Estimated by a model fitted to DFT

Compound, Method, Remark, Interface separation energy [J/m^2]
P42/mnm MoO2(100) on C2/c SnNb2O6(100), ML-predicted r2SCAN+rVV10, this method failed a lab check: work of separation, 0.59
CrO₂(100) on a MgO(100) substrate, ML-predicted r2SCAN+rVV10, this method failed a lab check: work of separation, 1.16
Sb(0001) on a MgF₂(100) substrate, ML-predicted r2SCAN+rVV10, this method failed a lab check: work of separation, 0.22
δ-NbN(100) on a Na(110) substrate, ML-predicted r2SCAN+rVV10, -, 0.72
Pmmn TaNi3(100) on I-42d SiO2(101), ML-predicted r2SCAN+rVV10, this method failed a lab check: work of separation, 2.43
NdMg₂(111) on a Tl₂PtCl₆(111) substrate, ML-predicted r2SCAN+rVV10, this method failed a lab check: work of separation, 2.22
Tm(0001) on a W₂C(101) substrate, ML-predicted r2SCAN+rVV10, -, 4.3
Fd-3m ZrW2(100) on P63mc Ru7B3(0001), ML-predicted r2SCAN+rVV10, -, 5.32
P4/mmm TiAlN2(001) [rock salt (100)] on Pm-3m LaSn3(100), ML-predicted r2SCAN+rVV10, -, 1.5
Pm-3m TaIr3(111) on Fm-3m Na2S(111), ML-predicted r2SCAN+rVV10, this method failed a lab check: work of separation, 0.72
R-3m Bi2Se3(0001) on Cmc21 K2S3(110), ML-predicted r2SCAN+rVV10, -, 0.23
AgAuF₄(100) on a CaGeN₂(001) substrate, ML-predicted r2SCAN+rVV10, -, 2.2